Machine-learning estimates, not calculations

We ran ML-estimated HSE06 on a B substitutional paired with a Bi substitutional in cubic diamond (C) and found that its binding energy E<sub>b</sub> (neutral defects, positive = bound) is 4.99 eV.

When C replacing Si paired with Fe replacing Si in alpha-quartz SiO<sub>2</sub> (space group No. 154) is calculated with estimated HSE06, the binding energy E<sub>b</sub> (C<sub>Si</sub><sup>0</sup> + Fe<sub>Si</sub><sup>-1</sup> + e⁻ → (C<sub>Si</sub>-Fe<sub>Si</sub>)<sup>-2</sup>, positive = bound) is 0.66 eV.

When Si replacing In paired with a K interstitial in InGaZnO<sub>4</sub> (space group No. 10) (ordered alloy) is calculated with surrogate HSE06, the binding energy E<sub>b</sub> (Si<sub>In</sub><sup>+1</sup> + K<sub>i</sub><sup>+1</sup> → (Si<sub>In</sub>-K<sub>i</sub>)<sup>+2</sup>, positive = bound) is -0.05 eV.

When Cl replacing N paired with W replacing Al in wurtzite AlN (space group No. 186) is calculated with ML-estimated HSE06, the binding energy E<sub>b</sub> (Cl<sub>N</sub><sup>+2</sup> + W<sub>Al</sub><sup>+1</sup> → (Cl<sub>N</sub>-W<sub>Al</sub>)<sup>+3</sup>, positive = bound) is -0.78 eV.

We ran surrogate HSE06 on Nb replacing Al paired with P replacing Al in θ-Al<sub>2</sub>O<sub>3</sub> (space group No. 12) and found that its binding energy E<sub>b</sub> (E<sub>F</sub> = E<sub>v</sub> + E<sub>g</sub>/2, positive = bound) is -0.66 eV.

When W on Ga's site next to Y on Ga's site in wurtzite GaN (space group P63mc) is calculated with ML-HSE06, the binding energy E<sub>b</sub> (W<sub>Ga</sub><sup>0</sup> + Y<sub>Ga</sub><sup>0</sup> → (W<sub>Ga</sub>-Y<sub>Ga</sub>)<sup>0</sup>, positive = bound) is 0.22 eV.

We ran ML-HSE06 on In replacing Ga paired with Na replacing Ga in zinc-blende GaAs (space group No. 216) and found that its binding energy E<sub>b</sub> (neutral defects, positive = bound) is 0.06 eV.

We ran ML-estimated HSE06 on B replacing Ge paired with a H interstitial in rutile GeO<sub>2</sub> and found that its binding energy E<sub>b</sub> (B<sub>Ge</sub><sup>0</sup> + H<sub>i</sub><sup>+1</sup> → (B<sub>Ge</sub>-H<sub>i</sub>)<sup>+1</sup>, positive = bound) is 0.7 eV.